Estimates for ideal, clean interfaces

## P42/mnm IrO2(101) on C2/c Ba2ZnO3(001)
ML-predicted r²SCAN+rVV10 results
remark: this method failed a lab check: work of separation
W_sep: 1.57 J/m²

## tetragonal TlAlF₄(001) with a hexagonal Ta₃AlC₂(0001) overlayer
ML-predicted r²SCAN+rVV10 results
remark: this method failed a lab check: work of separation
W_sep: 0.62 J/m²

## hexagonal Ti(101̄0) with a pyrite-type CuS₂(100) overlayer
ML-predicted r²SCAN+rVV10 results
W_sep: 5.65 J/m²

## tetragonal CaMoO₄(101) with a fcc Rh(110) overlayer
ML-predicted r²SCAN+rVV10 results
remark: this method failed a lab check: work of separation
W_sep: 1.1 J/m²